Approximate values from a learned model.

crystal	symmetry	method	result
Ia-3d Y3Al5O12(110) on P212121 GeF2(100)	-	ML-r²SCAN+rVV10 with HSE06 band edges	valence offset (film less substrate) -1.17 eV
VGeTe	P4/nmm	ML-r2SCAN meta-GGA	resistivity at 300 K 53 μΩ cm